Estimated by a model fitted to DFT

Formula & Theory & Remark & Result \\
\hline
Cmc21 MoP2(010) on I4/m Zr5Te4(110) & estimated r²SCAN+rVV10 & - & work of separation per unit area 1.2 J/m² \\
cubic iridium(110) on fcc silver(110) & estimated r²SCAN+rVV10 & - & work of separation per unit area 3.2 J/m² \\
tetragonal indium bismuthide (102) on orthorhombic V6Si5(010) & estimated r²SCAN+rVV10 & - & work of separation per unit area 1.6 J/m² \\
CsCl-type NdCd(110) on palmierite-type strontium orthovanadate (01-12) & estimated r²SCAN+rVV10 & this method failed a lab check: work of separation & work of separation per unit area 1.5 J/m² \\
hexagonal cadmium(10-10) on orthorhombic Na2PtO2(001) & estimated r²SCAN+rVV10 & this method failed a lab check: work of separation & work of separation per unit area 0.7 J/m² \\
Im-3m Ta(110) on Pbam Ru5Si3(110) & estimated r²SCAN+rVV10 & - & work of separation per unit area 5.1 J/m² \\
Fm-3m ScSb(100) on I4/mmm TaNi2(001) & estimated r²SCAN+rVV10 & - & work of separation per unit area 2.6 J/m² \\
cubic tantalum nitride (100) on cubic LaZn(110) & estimated r²SCAN+rVV10 & - & work of separation per unit area 2.2 J/m² \\
P-4m2 InGaSb2(100) [zincblende (110)] on R-3m Ba2PCl(10-14) & estimated r²SCAN+rVV10 & - & work of separation per unit area 0.7 J/m² \\
lead(111) bonded to Sn-terminated calcium stannate (010) & estimated r²SCAN+rVV10 & this method failed a lab check: a work of adhesion's change between two substrates & interface separation energy 0.8 J/m² \\
cubic MgPd(110) on orthorhombic ruthenium diantimonide (110) & estimated r²SCAN+rVV10 & this method failed a lab check: work of separation & work of separation per unit area 1.9 J/m² \\
TiAl(101) on Sc2O3(110) (bixbyite structure) & estimated r²SCAN+rVV10 & this method failed a lab check: a work of adhesion's change between two substrates & interface separation energy 1.6 J/m² \\